Approximate values from a learned model for known or invented materials

With ML-HSE06, we obtain for tricalcium phosphate (Ca3(PO4)2) [#14] a high-frequency dielectric constant ε∞ of 2.63.
With ML-HSE06, we obtain for NaSr3Sc2As3O14 [#1] a high-frequency dielectric constant ε∞ of 3.16.
Calculations on PrFe3O6 [C2/m] with ML-HSE06, on the structure from r2SCAN yield an electronic contribution to the relative permittivity at the HSE06 level of 4.71.
With ML-HSE06, we obtain for K2SnAs2S6 [#147] a high-frequency dielectric constant ε∞ of 5.33.
Calculations on Ti3Cu4GeMo3O12 [Pm] with ML-r2SCAN+U and HSE06 yield a high-frequency dielectric constant ε∞ of 7.01.
With ML-HSE06, we obtain for CuScTi4O10 [#12] a high-frequency dielectric constant ε∞ of 4.90.
With ML-r²SCAN, we obtain for BeAlSiAs3 [C2] an optical dielectric constant calculated with r2SCAN of 9.4.
With ML-r²SCAN, we obtain for La2ZnPdO6 [#14] a high-frequency dielectric constant ε∞ of 6.55.
Calculations on CaBGa3O7 [#35] with ML-r²SCAN yield an optical dielectric constant calculated with r2SCAN of 3.23.
Calculations on Cu2FeSnS4 [I-4] with ML-r²SCAN yield an optical dielectric constant calculated with r2SCAN of 10.5.
Calculations on Zn14Fe7CuTe7O44 [Cm] with ML-r2SCAN+U and HSE06 yield a high-frequency dielectric constant ε∞ of 4.31.
With ML-r²SCAN, we obtain for K5EuTaP4 [#9] an optical dielectric constant calculated with r2SCAN of 5.63.
Calculations on Cu(O2)F3 [#10] with ML-HSE06 yield a high-frequency dielectric constant ε∞ of 5.44.
Calculations on Ca2PdH4 [#62] with ML-r²SCAN yield a high-frequency dielectric constant ε∞ of 6.44.
Calculations on RbGeI3 [R3m] with ML-r²SCAN yield a high-frequency dielectric constant ε∞ of 6.92.
With ML-r²SCAN, we obtain for α-Zr2N2S a high-frequency dielectric constant ε∞ of 8.8.
Calculations on Cs2Li4O3 [#83] with ML-HSE06 yield a high-frequency dielectric constant ε∞ of 3.17.
Calculations on OsS3F2 [#14] with ML-HSE06 yield a high-frequency dielectric constant ε∞ of 5.24.
Calculations on Sc4Mg3O9 [#29] with ML-r2SCAN0 yield a high-frequency dielectric constant ε∞ of 3.50.
Calculations on Ba4SnAs4 [#137] with ML-HSE06 yield a high-frequency dielectric constant ε∞ of 8.2.
With ML-r²SCAN, we obtain for Zr(AsO4)F [#186] a high-frequency dielectric constant ε∞ of 3.10.
Calculations on Mg6CdHf(BO3)6 [R-3] with ML-HSE06, on the structure from r2SCANh yield an electronic contribution to the relative permittivity at the HSE06 level of 2.91.
Calculations on Sr3MnZn3F14 [#62] with ML-HSE06 yield a high-frequency dielectric constant ε∞ of 2.21.
With ML-r2SCANh, we obtain for Ca3Nb5O14N [Pc] a high-frequency dielectric constant ε∞ of 4.80.
Calculations on zirconium tungstate (ZrW2O8) [#15] with ML-r²SCAN yield a high-frequency dielectric constant ε∞ of 4.35.
With ML-r2SCAN+U and PBEsol+U, we obtain for SrTa6O16 [#8] a high-frequency dielectric constant ε∞ of 5.19.
Calculations on Sc7GaO12 [#36] with ML-r²SCAN yield an optical dielectric constant calculated with r2SCAN of 4.30.
With ML-HSE06, we obtain for SbAsH3O2 [#37] a high-frequency dielectric constant ε∞ of 4.05.
Calculations on Ba2Sn2Ge3O12 [#1] with ML-r²SCAN yield an optical dielectric constant calculated with r2SCAN of 3.30.
Calculations on Tl5V3O12 [#230] with ML-HSE06 yield a high-frequency dielectric constant ε∞ of 4.83.
With ML-r2SCAN and r2SCAN+rVV10, we obtain for ordered In2Ga2Bi2Te4.5Se4.5 [#11] a high-frequency dielectric constant ε∞ of 10.7.
Calculations on SrAgSF [P4/nmm] with ML-HSE06 yield a high-frequency dielectric constant ε∞ of 4.49.